Properties predicted by machine learning for known or invented materials (not calculations).

With ML-r²SCAN+rVV10, we obtain for amorphous Al40Zr38Mo22 oxide (remark: a learned potential made the glass) a mass density ρ_m of 4.77 g/cm3. Calculations on amorphous Zn59Zr24As13Sn4 oxide with ML-r²SCAN+rVV10 (remark: a learned potential made the glass) yield a mass density ρ_m of 5.44 g/cm3. With ML-r2SCAN meta-GGA, we obtain for amorphous WCoNiP (atomic ratio W:Co:Ni:P = 60:27:8:5) (remark: a learned potential made the glass) a mass density ρ_m of 15.87 g/cm3. Calculations on amorphous Zn13.9P13.6Ge8.2O64.3 with ML-r²SCAN+rVV10 (remark: a learned potential made the glass) yield a mass density ρ_m of 3.78 g/cm3. With ML-r²SCAN+rVV10, we obtain for amorphous Si19.8B11.5Ga4.7O64 (remark: a learned potential made the glass) a mass density ρ_m of 2.35 g/cm3. Calculations on amorphous Hf23.3Si7.7Ge2.3O66.7 with ML-r²SCAN+rVV10 (remark: a learned potential made the glass) yield a mass density ρ_m of 7.36 g/cm3. Calculations on amorphous W12.1Hf10Sn5.9In1.5O70.5 with ML-r²SCAN+rVV10 (remark: a learned potential made the glass) yield a mass density ρ_m of 6.87 g/cm3. Calculations on amorphous MoB (atomic ratio Mo:B = 23:77) with ML-r2SCAN meta-GGA (remark: a learned potential made the glass) yield a mass density ρ_m of 6.45 g/cm3. With ML-r²SCAN+rVV10, we obtain for amorphous Se54Sr36Zr10 oxide (remark: a learned potential made the glass) a mass density ρ_m of 4.42 g/cm3. With ML-r²SCAN+rVV10, we obtain for amorphous Sr22.5Si9.8La4.5Nb4.1O59.1 (remark: a learned potential made the glass) a mass density ρ_m of 4.41 g/cm3. With ML-r²SCAN+rVV10, we obtain for amorphous Hf15.74Al14.67Zr4.65Si0.72O64.22 (remark: a learned potential made the glass) a mass density ρ_m of 6.67 g/cm3. Calculations on amorphous Hf24.3Ge6.8Al2.7O66.2 with ML-r²SCAN+rVV10 (remark: a learned potential made the glass) yield a mass density ρ_m of 8.04 g/cm3.